{"formula": "Ba₄MnRuO₈", "sg": "Cmmm", "xc": "ML-r²SCAN+U shifted to the HSE06 gap", "direct optical absorption onset E_onset at 1 μm⁻¹ [eV]": 2.02}
{"formula": "La₃Al₂RhO₉", "sg": "I4̄m2", "xc": "ML-r²SCAN shifted to the HSE06 gap", "direct optical absorption onset E_onset at 1 μm⁻¹ [eV]": 3.81}